Estimates, from a fitted model

Columns: ML-estimated volume per atom [Å³]; ML-estimated ΔH_f [eV atom⁻¹]; ML-estimated thermal conductivity k [W/(m K)]; ML-estimated Young's modulus [GPa]; ML-estimated shear modulus μ [GPa]
Ca1 Cu1 N1, 15.58 -0.63 5.9 121 48
Dy1 Ge3 H9 S3, 15.49 -0.30 1.68 26.0 11
Ga2 H2 S6 Si1, 20.4 -0.72 2.14 40.1 16
Lu1 O6 Sr2 Ta1, 13.79 -3.49 2.91 206 80
rhombohedral Co3 Pb2 S2 (R3̄m), 17.03 -0.27 1.50 95 36
Rh15 Sb26, 21.1 -0.43 6.6 162 64
GdGaBi2, 27.9 -0.58 10.9 57 22
Ba5MnN5, 23.6 -0.82 1.36 47.3 19